Au3TiHf3KO10 [P-1, no. 2] / ML-r²SCAN / estimated VBM–CBM gap 1.81 eV
Ga impurity in Pt at T = 650 K / ML-r²SCAN / GB segregation free energy -0.10 eV